Estimates for ideal, clean interfaces

{"compound": "MnIr(101) [P4/mmm]/bismuth(0001) [R-3m] junction", "method": "ML-r2SCAN+rVV10", "work of separation [J/m²]": 1.63}
{"compound": "antimony triiodide (01-12) [R-3]/magnesium telluride (11-20) [P63mc] junction", "method": "ML-r2SCAN+rVV10", "work of separation [J/m²]": 0.39}
{"compound": "niobium(100) [Im-3m]/vanadium nitride (100) [Fm-3m] junction", "method": "ML-r2SCAN+rVV10", "work of separation [J/m²]": 3.4}
{"compound": "I4mm BaSrTi2O6(100) [perovskite (110)] on Pnma SrSnO3(001)", "method": "ML-r2SCAN+rVV10", "work of separation [J/m²]": 2.89}
{"compound": "magnesium(0001) in contact with strontium fluoride (111)", "method": "ML-r2SCAN+rVV10", "remark": "this method failed a lab check: a work of adhesion's change between two substrates", "work of separation [J/m²]": 0.31}
{"compound": "I41/amd YSi2(001) on P4/nmm AgLaOS(001)", "method": "ML-r2SCAN+rVV10", "remark": "this method failed a lab check: work of separation", "work of separation [J/m²]": 1.98}
{"compound": "CuAu(101) in contact with Sc-terminated scandium diboride (0001)", "method": "ML-r2SCAN+rVV10", "remark": "this method has passed no lab check, and failed one on pairs that react", "work of separation [J/m²]": 3.44}
{"compound": "dinickel germanide (100) [Pnma]/iridium(110) [Fm-3m] junction", "method": "ML-r2SCAN+rVV10", "work of separation [J/m²]": 4.65}
{"compound": "cobalt distannide (101) [I4/mcm]/aluminum nitride (10-10) [P63mc] junction", "method": "ML-r2SCAN+rVV10", "remark": "this method failed a lab check: work of separation", "work of separation [J/m²]": 1.43}
{"compound": "magnesium(0001) [P63/mmc]/LaPt2(110) [Fd-3m] junction", "method": "ML-r2SCAN+rVV10", "work of separation [J/m²]": 2.43}
{"compound": "bismuth iridate (111) [Fd-3m]/dititanium carbide (111) [Fd-3m] junction", "method": "ML-r2SCAN+rVV10", "work of separation [J/m²]": 5.71}
{"compound": "hafnium ditelluride (0001) [P-3m1]/germanium(110) [Fd-3m] junction", "method": "ML-r2SCAN+rVV10", "remark": "this method failed a lab check: work of separation", "work of separation [J/m²]": 0.33}
{"compound": "CuAu(101) on TaN-ended Ta2N(10−11) (ε-Fe2N structure)", "method": "ML-r2SCAN+rVV10", "remark": "this method has passed no lab check, and failed one on pairs that react", "work of separation [J/m²]": 2.52}
{"compound": "palladium monotelluride (10-10) [P63/mmc]/strontium zirconate (001) [Pnma] junction", "method": "ML-r2SCAN+rVV10", "remark": "this method failed a lab check: work of separation", "work of separation [J/m²]": 0.66}
{"compound": "zinc telluride (110) [F-43m]/nickel titanate (0001) [R-3] junction", "method": "ML-r2SCAN+rVV10", "work of separation [J/m²]": 0.66}
{"compound": "carbon(0001) [P63/mmc]/BaAg5(0001) [P6/mmm] junction", "method": "ML-r2SCAN+rVV10", "work of separation [J/m²]": 0.66}